Machine-learning estimates, not calculations

estimated HSE06 predicts that an extra O atom between lattice sites and one Ag atom in place of a host Hf atom side by side in HfO2 (Pca21) has a binding energy (attraction positive) for Ag_Hf(0) + O_i(+2) → Ag_Hf–O_i(+2) of 1.15 eV.
surrogate HSE06 gives the Ca_Si substitutional defect and Zr substituting for Si side by side in alpha-quartz SiO2 (P3221) a binding energy of the neutral pair of 1.27 eV.
ML-predicted HSE06 predicts that the Be_i defect and a single O vacancy on neighbouring sites in hexagonal La2O3 has a fixed-charge binding energy (q = 0) of 0.3 eV.
surrogate HSE06 predicts that Si substituting for O paired with an Y_Ce substitution in ceria (CeO2) has a binding energy (positive if they attract) (Si_O(+2) + Y_Ce(-1) → Si_O–Y_Ce(+1)) of 1.12 eV.
estimated HSE06 gives arsenic in place of one silicon atom paired with germanium at a silicon site in Si-I a binding energy evaluated at the valence band's top of -0.01 eV.
ML-HSE06 predicts that a complex of a Mg atom occupying a Mo site and Nb in place of one Mo atom in bulk 2H-MoS2 has a binding energy (positive if they attract) (Mg_Mo(0) + Nb_Mo(-1) + h⁺ → Mg_Mo–Nb_Mo(0)) of 0.33 eV.
estimated HSE06 gives the nearest-neighbour pair of S occupying one N site and Li substituting for Si in β-Si3N4 a complex binding energy with E_F at the conduction band's bottom of 0.16 eV.
surrogate HSE06 predicts that Al substituting for Si next to Cd replacing a C atom in 4H-SiC has a binding energy of the complex formed via Al_Si(-1) + Cd_C(+1) → Al_Si–Cd_C(0) of 1.06 eV.
surrogate HSE06 predicts that the Ga vacancy as a nearest neighbour of P at a site normally held by Sb in zinc-blende GaSb has a binding energy with the Fermi level at the conduction band's bottom of 0.13 eV.
surrogate HSE06 predicts that Cl at an O site paired with interstitial O in rock-salt MgO has a binding energy associated with Cl_O(+1) + O_i(+2) → Cl_O–O_i(+3) of -0.36 eV.
ML-estimated HSE06 predicts that substitutional Re on the Al site directly beside Zn on the Al sublattice in θ-Al2O3 has a E_B (neutral) of 3.72 eV.
ML-predicted HSE06 predicts that B on Ga's site next to F on P's site in zinc-blende GaP (F-43m) has a binding energy of the neutral pair of 0.64 eV.